# Properties predicted by machine learning for known or invented materials (not calculations)

compound & symmetry & system & functional & remark & result \\
\hline
FrNa$_{2}$SbS$_{4}$ & I$\bar{4}$2m, tetragonal & 300 K & ML-r2SCAN+rVV10 & - & isotopically pure κ$_{ph}$ 0.74 W m-1 K-1 \\
MgWO$_{4}$($\bar{1}$11)–TiN(001) interface & - & - & ML-r2SCAN+rVV10 & this method failed a lab check & work of separation 1.10 J m-2 \\
YThAs2 & I41/amd & (100) surface & ML-r2SCAN+rVV10 & - & work function φ 3.13 eV \\
Ba$_{5}$Bi$_{3}$Cl & I4/mcm, tetragonal & - & ML-r2SCAN+rVV10 & without LO-TO splitting & highest phonon wavenumber at q = 0 (without LO–TO splitting) 184 cm^-1 \\
single-layer GaTe contacted by ZrSiTe & - & - & ML-r2SCAN+rVV10 with HSE06 band edges & this method failed a lab check & n-SBH 1.35 eV \\
BaAl$_{5}$(30$\bar{3}$1) slab & P6/mmm, hexagonal & - & ML-DFT-PBEsol & - & work function φ 3.47 eV \\
Y$_{8}$Al$_{7}$Zn$_{2}$Sn$_{3}$Au & P1, triclinic & - & ML-DFT-r2SCAN & - & estimated E$_{g}$ 0.00 eV \\
K$_{2}$Pt$_{4}$Ni$_{2}$P & I$\bar{4}$m2, tetragonal & - & ML-DFT-r2SCAN & - & compression modulus 103 GPa \\
hexagonal GaN(11$\bar{2}$0) on CaS(100) & - & - & ML-r2SCAN+rVV10 with HSE06 band edges & - & valence-band edge of GaN above that of CaS -0.01 eV \\
VSn2 & I4/mmm & - & ML-DFT-r2SCAN & - & compression modulus 79 GPa \\
β-Ga$_{1.25}$Al$_{0.75}$O$_{3}$/β-Al$_{0.5}$In$_{0.25}$Ga$_{1.25}$O$_{3}$ heterojunction grown on β-Al$_{1.25}$In$_{0.5}$Ga$_{0.25}$O$_{3}$(001) & - & - & an ML model of a dielectric-dependent hybrid+SOC & this method failed a lab check & valence-band edge of β-Al$_{0.75}$Ga$_{1.25}$O$_{3}$ above that of β-Al$_{0.5}$In$_{0.25}$Ga$_{1.25}$O$_{3}$ -0.09 eV \\
Rb5AgP2 & R-3m & - & ML-DFT-r2SCAN & - & compression modulus 17.1 GPa \\